Surrogate-model predictions

crystal & theory & remark & work of separation [J/m2] \\
\hline
SiO$_2$(100) (rutile structure) covered by Li(110) & surrogate r²SCAN+rVV10 & this method failed a lab check: a work of adhesion's change between two substrates & 1.06 \\
HoTl(111) grown on Nb$_2$Se(100) & surrogate r²SCAN+rVV10 & - & 1.94 \\
Pd$_2$Si(11$\bar{2}$1) grown on monoclinic MoO$_2$(100) & surrogate r²SCAN+rVV10 & - & 1.77 \\
Pm-3m NdHg(100) on P42/mnm TaO2(100) & surrogate r²SCAN+rVV10 & - & 2.1 \\
hexagonal BN(0001) grown on InP(111)A & surrogate r²SCAN+rVV10 & - & 0.33 \\
TiSi$_2$(010) (Cmcm) grown on SrHg(100) & surrogate r²SCAN+rVV10 & - & 1.9 \\
ScNi$_2$(100) grown on Co$_2$FeGa(111) & surrogate r²SCAN+rVV10 & - & 4.66 \\
P6/mmm YSi2(10-11) on Pnnm CuSe2(010) & surrogate r²SCAN+rVV10 & - & 1.18 \\